Properties predicted by machine learning for possibly hypothetical materials

With ML-r2SCAN with HSE06 band edges, we obtain for an oxygen vacancy in TiNbO₃N (space group P1) (remark: further charges may be stable) a transition level above valence band (0/-1) of 2.9 eV.
With ML-HSE06, we obtain for the (10-12) surface of CrAlO3 (space group P63/mmc) (from the bulk band edges) an ionization energy of 7.8 eV.
Calculations on rock salt-type hafnium carbide (001) with a palladium(111) overlayer with ML-r2SCAN+rVV10 (remark: this method failed a lab check) yield a work of separation of 3.3 J/m².
With ML-r2SCAN+rVV10, we obtain for C₈H₃BrSe₃ (space group P2₁/c) an estimated band gap of 2.1 eV.
Calculations on the zirconium niobium ruthenium nitride Zr₃₂Nb₈Ru₅N₃₅ (space group P2₁) with ML-r²SCAN yield an estimated band gap of 0.0 eV.
With ML-r2SCAN+rVV10, we obtain for Sr₃BiN(110) (Pm3̄m)/strontium orthovanadate (0001) (R3̄m) (remark: this method failed a lab check) a work of separation of 1.2 J/m².
With ML-r²SCAN, we obtain for La₁₅Mg₄Sc₆Zn₂O₄₂ (space group C2/m) a formation energy of -3.3 eV per atom.
With ML-r²SCAN, we obtain for Ba2Hf3In6Si4O25 (space group P-1) a hole mass of 9 m_e.
With ML-HSE06 on a learned potential's paths, we obtain for Mg migration by the vacancy mechanism in C2H15MgNO11S (space group P-1) (charge: 2, path: the easiest) a migration barrier of 1.8 eV.
With ML-HSE06, we obtain for a phosphorus vacancy in ordered In₀.₅Ga₀.₅As₀.₅P₀.₅ (space group Pmm2) (remark: further charges may be stable) a transition level above valence band (+1/0) of 0.7 eV.
With ML-r2SCAN+rVV10, we obtain for the lanthanum silver telluride LaAgTe₂ (space group P3m1) an electron effective mass of 0.9 electron masses.
Calculations on the scandium iron boride ScFeB (space group Imma) with ML-r²SCAN yield a plasma frequency of 3.3 eV.
Calculations on glassy AlSiSrON (19.6 at.% Al, 16.1 at.% Si, 2.7 at.% Sr, 56 at.% O and 5.5 at.% N) with an ML model of a learned potential yield a density of 2.8 g/cm³.
Calculations on amorphous Mg42Co24Ge18Si16 oxide with ML-r2SCAN+rVV10 (remark: a learned potential made the glass) yield a formation energy of -2.5 eV/atom.
Calculations on the (1 1 0) surface of aluminum chromium carbide Al₃Cr₃C₂ (space group Cmm2) with ML-r²SCAN yield a work function of 4.3 eV.
Calculations on the lithium interstitial in indium monoantimonide (InSb) (space group P6₃mc) with an ML model of the study of a defect (r2SCAN+rVV10, against HSE06's band edges) (remark: further charges may be stable) yield a defect's formation energy in mid-gap, under the growth that favours it of 0.1 eV.
Calculations on LiMgPt intermetallic (space group Cmcm) with ML-PBEsol yield a bulk modulus of 78 GPa.
Calculations on K₂ZnZrSe₃S (space group Pm) (calculated at 300 K) with ML-r²SCAN yield an isotopically pure lattice thermal conductivity of 1.3 W/(m K).
Calculations on the (2 0 3) surface of Hf₂VPd intermetallic (space group P4/mmm) with ML-RPBE yield an adsorption energy of S by RPBE of -3.3 eV.
With ML-r²SCAN, we obtain for the (100) surface of CuSc3O6 (space group Cmmm) an ionization energy of 6.5 eV.
Calculations on BaNdMnFeB3 (space group P3m1) with ML-r²SCAN yield a bulk modulus of 71 GPa.
Calculations on the interface between platinum monobismuthide and beryllium telluride (110) with ML-r2SCAN with HSE06 band edges (remark: this method failed a lab check) yield an electron barrier of 1.9 eV.
With ML-r²SCAN, we obtain for melt-quenched amorphous B-W-Cu-Ti (37 at.% W, 20 at.% Cu and 4 at.% Ti, balance B) (remark: a learned potential made the glass; the modulus is about 15% above a fully relaxed glass's) a Young's modulus of 243 GPa.
With an ML model of the study of a defect (r2SCAN, against HSE06's band edges), we obtain for interstitial H in InAlN2 (space group Pna21) (remark: further charges may be stable) a defect's formation energy in mid-gap, under the growth that favours it of 0.8 eV.
Calculations on the strontium sulfide (100) (Fm3̄m)/magnesium selenide (100) (Fm3̄m) heterointerface with ML-r2SCAN+rVV10 with HSE06 band edges yield a valence offset (film less substrate) of -0.7 eV.
With ML-PBEsol, we obtain for the (1 1 0) surface of calcium titanium nitride CaTi₂N₃ (space group Immm) a work function of 2.7 eV.
Calculations on S on P's site in InGaP2 (space group R3m) with ML-r2SCAN with HSE06 band edges (remark: further charges may be stable) yield a transition level above valence band (+1/0) of 1.5 eV.
Calculations on AlAs/Cd0.4375Mg0.5625S0.375Se0.625 on GaP(001) with ML-HSE06+SOC (remark: this method failed a lab check) yield an electron barrier from the first layer into the second of -0.2 eV.
Calculations on Hf2NbAl2SiTe3 (space group P4/nmm) with ML-r2SCAN+rVV10 yield a formation energy of -0.7 eV per atom.
Calculations on Cs2CdCl3F (space group Immm) with ML-r2SCAN+rVV10 yield an estimated band gap of 4.2 eV.
With ML-HSE06, we obtain for amorphous As43Te41Se16 (remark: a learned potential made the glass) an estimated gap without tail states of 1.5 eV.
With ML-PBEsol, we obtain for KSr₇Sc₄Se₄O₂₄ (space group P4̄3m) a shear modulus of 90 GPa.